Estimates from a network trained on simulations for real and hypothetical materials (not simulated directly):

With ML-r2SCAN+rVV10, we obtain for CaSe6Sr5 (C2/m) (for T = 300 K) a lattice thermal conductivity of 8.8 W/(m K).
Calculations on yttrium orthoferrite (Pnma) (for T = 300 K) with ML-r2SCAN+U yield a lattice thermal conductivity of 6.0 W/(m K).
Calculations on Ge2Li2Sc2Se10Zr (Pmmm) (for T = 300 K) with ML-r2SCAN+rVV10 yield a lattice thermal conductivity of 2.20 W/(m K).
With ML-r2SCAN+U, we obtain for Mn6Fe6Bi3O22 (R3) (at 300 K) a lattice thermal conductivity of 2.71 W/(m K).
With ML-r2SCAN+rVV10, we obtain for Al2Sb4SnZn (I-42m) (for T = 300 K) a lattice thermal conductivity of 20.9 W/(m K).
Calculations on thulium titanate (Fd-3m) (for T = 300 K) with ML-r2SCAN+U yield a lattice thermal conductivity of 1.67 W/(m K).
With ML-r²SCAN, we obtain for Ca16PtS15 (Im-3m) (for T = 300 K) a lattice thermal conductivity of 7.1 W/(m K).
Calculations on ZnAl4As4Te (R3m) (at 300 K) with ML-r²SCAN yield a lattice thermal conductivity of 22.7 W/(m K).
With ML-r2SCAN+rVV10, we obtain for Ca2MnS3 (Pnma) (for T = 300 K) a lattice thermal conductivity of 2.20 W/(m K).
With ML-r2SCAN+U, we obtain for LuO6Sc3 (R-3) (for T = 300 K) a lattice thermal conductivity of 9.5 W/(m K).
Calculations on Ba2CdTe3 (Pnma) (for T = 300 K) with ML-r2SCAN+rVV10 yield a lattice thermal conductivity of 1.02 W/(m K).
Calculations on Mg4BAsSe4 (P63mc) (at 300 K) with ML-r²SCAN yield a lattice thermal conductivity of 6.8 W/(m K).
Calculations on B2Ba2CuO6 (P21/c) (for T = 300 K) with ML-r²SCAN yield a lattice thermal conductivity of 2.60 W/(m K).
Calculations on LaS6Y3 (I-4m2) (for T = 300 K) with ML-r²SCAN yield a lattice thermal conductivity of 3.30 W/(m K).
Calculations on Ba6Se5Te (C2/m) (for T = 300 K) with ML-r2SCAN+rVV10 yield a lattice thermal conductivity of 4.8 W/(m K).
With ML-r²SCAN, we obtain for Bi2Ga2Al2O9 (Pbam) (at 300 K) a lattice thermal conductivity of 6.5 W/(m K).
With ML-r2SCAN+rVV10, we obtain for PSbSr2Zn (P21/m) (for T = 300 K) a lattice thermal conductivity of 2.18 W/(m K).
With ML-r2SCAN+rVV10, we obtain for Ag3GaSe4Sr (I222) (for T = 300 K) a lattice thermal conductivity of 0.48 W/(m K).
Calculations on MgBa4Se5 (P3m1) (at 300 K) with ML-r²SCAN yield a lattice thermal conductivity of 1.85 W/(m K).
Calculations on NNp2OP (P3m1) (for T = 300 K) with ML-r²SCAN yield a lattice thermal conductivity of 10.2 W/(m K).
With ML-r²SCAN, we obtain for Mg2Nb2O7 (P-1) (for T = 300 K) a lattice thermal conductivity of 3.22 W/(m K).
With ML-r²SCAN, we obtain for AgCrO6Te (Cc) (for T = 300 K) a lattice thermal conductivity of 5.9 W/(m K).
With ML-r²SCAN, we obtain for Co4Sn3O12 (P1) (at 300 K) a lattice thermal conductivity of 13.4 W/(m K).
Calculations on Ag7LaNa6Te14Th3 (P-1) (for T = 300 K) with ML-r2SCAN+rVV10 yield a lattice thermal conductivity of 0.53 W/(m K).
With ML-r²SCAN, we obtain for Cd2OS (Cmc21) (for T = 300 K) a lattice thermal conductivity of 2.85 W/(m K).
With ML-r2SCAN+U, we obtain for CrCu2O4Zr (P-3m1) (for T = 300 K) a lattice thermal conductivity of 22.3 W/(m K).
With ML-r²SCAN, we obtain for calcium metaantimonate (P63/mcm) (for T = 300 K) a lattice thermal conductivity of 12.7 W/(m K).
Calculations on ClF4I3Ra4 (P-1) (for T = 300 K) with ML-r2SCAN+rVV10 yield a lattice thermal conductivity of 1.29 W/(m K).
With ML-r2SCAN+U, we obtain for CH3CeO7S (P41) (at 300 K) a lattice thermal conductivity of 1.27 W/(m K).
Calculations on AlIrI3Br3 (C2/m) (at 300 K) with ML-r2SCAN+U+rVV10 yield a lattice thermal conductivity of 1.56 W/(m K).
Calculations on F4O16V6W (I4) (for T = 300 K) with ML-r2SCAN+rVV10 yield a lattice thermal conductivity of 2.86 W/(m K).
With ML-r²SCAN, we obtain for Ca3CdGe5O14 (P321) (for T = 300 K) a lattice thermal conductivity of 1.15 W/(m K).